Compound & Symmetry & Theory & ε(0) \\
\hline
BaCuF4 & Cc & ML-PBEsol+U & 11.3 \\
K16Y3In3W6S23 & R-3m & ML-r2SCAN+rVV10 & 10.1 \\
BaMgO2 & Cmcm & ML-r2SCAN & 15.5 \\
Si19Te8 & R3c & ML-r2SCAN & 15.4 \\